formula, symmetry, method, interband contribution to ε_2 at 1.5 eV
YPd₈Ag₂, "C2/m, no. 12", ML-r2SCAN, 27
Sr2SnC3, Pmmm, ML-r²SCAN+rVV10, 5.2
Chevrel-phase Mo₃Te₄, -, ML-r2SCAN, 9
LaAuZnP₂, "Cm, no. 8", ML-r2SCAN, 13
ZnScBi₂, "Fm3̄m, no. 225", ML-r2SCAN, 26
Zn₁₂Ga₁₃Ge₃Ir₄, "P2, no. 3", ML-r2SCAN, 37
Y₆Zn₃FeIr₁₄, "Amm2, no. 38", ML-r2SCAN, 39
Ba₂NiRhLa₆, "R3̄m, no. 166", ML-r2SCAN, 21
Ra2PdAlO6, I4/m, ML-r2SCAN, 2.1
Zr₄ScGeBi₃Pd₃, "C2/m, no. 12", ML-r2SCAN, 23
Ca₃Tm₄Si₄, "Immm, no. 71", ML-r2SCAN, 15
SrPt₂Ti₄, "P4₂/mnm, no. 136", ML-r2SCAN, 27